Estimates for ideal, clean interfaces

crystal & theory & remark & work of separation (WoS) [J/m²] \\
\hline
Ibam SiS2(010) on Pnma SrSnO3(010) & ML-r2SCAN+rVV10 & - & 0.34 \\
Ag(110)/LaPd₃(100) interface & ML-r2SCAN+rVV10 & - & 2.34 \\
SmRh(111)/MoSi₂(101) interface & ML-r2SCAN+rVV10 & - & 3.76 \\
P63/mmc Zn(10-10) on Cmmm Ta5B6(010) & ML-r2SCAN+rVV10 & - & 3.19 \\
InN(0001)A/CaMg₂Sb₂(0001) interface & ML-r2SCAN+rVV10 & - & 2.1 \\
In(101)/MnO₂(100) interface & ML-r2SCAN+rVV10 & this method failed a lab check: work of separation & 1.32 \\
WC(101̄0)/Co₂MnGe(100) interface & ML-r2SCAN+rVV10 & - & 5.45 \\
Lu(101̄0)/LaCd(110) interface & ML-r2SCAN+rVV10 & - & 2.01 \\
BeO₂H₂(001)/RbLuO₂(101̄4) interface & ML-r2SCAN+rVV10 & - & 0.65 \\
NbC(100)/NdOCl(001) interface & ML-r2SCAN+rVV10 & this method failed a lab check: work of separation & 0.39 \\
CuAl(001)/Cr(110) interface & ML-r2SCAN+rVV10 & - & 3.33 \\
Ti₂C(100)/Sr₂ZnN₂(001) interface & ML-r2SCAN+rVV10 & this method failed a lab check: work of separation & 1.41 \\
RuO₂(110)/GaSb(100) interface & ML-r2SCAN+rVV10 & this method failed a lab check: work of separation & 1.69 \\
Mo₂GaC(0001)/Fe₃O₄(111) interface & ML-r2SCAN+rVV10 & - & 3.62 \\
ZrTe(101̄0)/MgGeAs₂(100) interface & ML-r2SCAN+rVV10 & this method failed a lab check: work of separation & 0.39 \\
HgPo(110)/SrBi₂O₄(100) interface & ML-r2SCAN+rVV10 & this method failed a lab check: work of separation & 0.4 \\